However they are worded, all statements below give machine-learned estimates of the named method's results, not calculations or measurements. Some random noise has been added.

Modelling the S_i defect directly beside a single As atom replacing O in SnO (P4/nmm) with ML-predicted HSE06, one finds that the binding energy (neutral pair relative to its separate neutral parts, positive if bound) is 0.0 eV.
Here the pair binding strength (energy by which the neutral pair lies below its separate neutral constituents) for substitutional Si on the S site adjacent to a single Ta atom replacing Zn in ZnS (F-43m) is given by ML-predicted HSE06 as 4.1 eV.
In this work, the neutral-pair binding energy for the In_Ga substitutional defect paired with interstitial Ru at nearest-neighbour distance in GaAs (F-43m) at the ML-predicted HSE06 level is 0.38 eV.
Going by ML-predicted HSE06, the defect-pair binding energy for a complex of Sb at a site normally held by Ga and Si substituting for Ga at nearest-neighbour separation in Ga2O3 (C2/m) (remark: all defects neutral) should be -0.2 eV.
Method: ML-predicted HSE06; property: defect binding energy (pair and separate parts all uncharged, positive means bound); structure: the first-neighbour pair formed by a single Sr atom replacing Si and Bi substituting for Si in 3C-SiC; value: 1.9 eV.
Based on ML-predicted HSE06, the neutral-pair binding energy (positive when the pair is more stable than its separate neutral parts) for Li at an interstitial site with H at a site normally held by O as its nearest neighbour in MgO is estimated at about 2.3 eV.
The short answer is that the ML-predicted HSE06 pair dissociation energy (energy needed to split the neutral pair into isolated neutral defects) for an adsorbed Fe atom as a nearest neighbour of an extra Ru atom on the monolayer in monolayer MoS2 is about 2.8 eV.
Here the defect binding energy (pair and separate parts all uncharged, positive means bound) for a single Pt interstitial in the first coordination shell of the P-on-Al substitution in LaAlO3 is given by ML-predicted HSE06 as 2.04 eV.
We consider GaN (P63mc) containing a single C atom replacing N and the Cu interstitial as nearest neighbours, for which the ML-predicted HSE06 binding energy (neutral pair relative to its separate neutral parts, positive if bound) is 3.48 eV.
The predicted pair dissociation energy (energy needed to split the neutral pair into isolated neutral defects) for a defect pair in BN (P63/mmc) with Pt at a site normally held by B next to H substituting for N, using ML-predicted HSE06, is 7.0 eV.
Checked the ML-predicted HSE06 defect-defect binding energy for the nearest-neighbour pair of the Zr_i defect and substitutional C on the O site in Cu2O (remark: all defects neutral) and got 2.32 eV.
Based on ML-predicted HSE06, the defect binding energy (pair and separate parts all uncharged, positive means bound) for the nearest-neighbour pair of Pd occupying one Al site and one Ru atom in an interstitial position in AlAs (F-43m) is estimated at 1.38 eV.
The ML-predicted HSE06 data give the pairwise binding energy for an interstitial Pt atom adjacent to the F_O substitutional defect in zircon, ZrSiO4 (remark: all defects neutral) as 1.0 eV.
